At the ML-r2SCAN level, Co3Ga2 (space group I4/mmm) shows a maximum Drude plasma frequency of 5.87 eV.